Approximate values from a learned model for known or invented materials (not first-principles results)

| compound | space group | theory | interband ε2 (5 eV) |
|---|---|---|---|
| DyMn4Ga | P6/mmm | ML-r²SCAN | 7.9 |
| V2RuGe | P21/m | ML-r²SCAN | 11 |
| RhMgZnSn | F-43m | ML-r²SCAN | 9 |
| Mg3InSn2 | Cmcm | ML-r²SCAN | 2.0 |